Predictions of a model fitted to DFT for possibly hypothetical materials

compound & symmetry & case & method & remark & result \\
\hline
Ca5Ni3 & I4/mcm & (102) surface & ML-DFT (r2SCAN) & - & work function φ 2.79 eV \\
Ir3Ge7(110) contact to Li3As(0001) & - & - & ML-r2SCAN+rVV10 with HSE06 band edges & this method failed a lab check & Schottky barrier to the conduction band 0.32 eV \\
titanium tin tantalum oxide TiSn2Ta6O & R-3m, no. 166 & - & ML-hybrid DFT (HSE06) & - & estimated bandgap energy 0.00 eV \\
rubidium tantalum tungsten oxide RbTaWO6 & Ima2, no. 46 & - & ML-hybrid DFT (HSE06) & - & ε∞ 3.99 \\
intermetallic Ba2Au5Al5 & Cmmm, no. 65 & - & ML-DFT (r2SCAN) & - & shear modulus 35.6 GPa \\
potassium titanium nitride KTi22N22 & P4/mmm, no. 123 & (001)-oriented surface & ML-DFT (r2SCAN) & - & work function φ 1.95 eV \\
AlAsSb (25% Sb)/GaAsP (37.5% P) heterostructure grown on InP(001) & - & - & ML-HSE06 + spin-orbit coupling & this method failed a lab check & valence band discontinuity ΔEv (positive if higher in the first layer) -0.28 eV \\
AlGaAs (43.75% Al)/In0.1875Al0.8125As0.4375P0.5625 heterostructure grown on GaAs(110) & - & - & ML-HSE06 + spin-orbit coupling & this method failed a lab check & conduction band discontinuity ΔEc (positive if higher in the second layer) -0.30 eV \\
AgFeO(SeO3) & P21/c, no. 14 & - & ML-r2SCAN+U & - & effective mass of holes 6.7 m0 \\
SrCaAl4TeO7 & P4/nmm, no. 129 & - & ML-HSE06, on the structure from r2SCAN & - & ε∞ 3.41 \\
SrZn2P2 & P31c & (2-1-12) surface & ML-DFT (r2SCAN) & - & ionization energy 3.83 eV \\
NiTe2 contact to monolayer GaTe & - & - & ML-r2SCAN+rVV10 & - & unrelaxed W_sep 0.25 J m-2 \\
strontium platinum zirconium selenide Sr2PtZrSe5 & Cmc21, no. 36 & - & ML-r2SCAN+rVV10 & without LO-TO splitting & top zone-centre optical mode 267 cm⁻¹ \\
SiC2N4(110) on an InGaN2(010) [wurtzite (10-10)] substrate & - & - & ML-r2SCAN+rVV10 & this method failed a lab check & interfacial work of separation 0.77 J m-2 \\
K2Os(NO2)4Cl2 & P21/c, no. 14 & - & ML-DFT (r2SCAN) & - & effective mass of holes 10.2 m0 \\
yttrium rhodium copper arsenide Y2RhCuAs2 & I-4, no. 82 & - & ML-DFT (r2SCAN) & - & mean linear CTE at room temperature 11.9 ppm/°C \\